crystal, space group, method, electron effective mass [electron masses]
triclinic C16H32N8O4IrS4, #2, ML-r²SCAN+rVV10, 21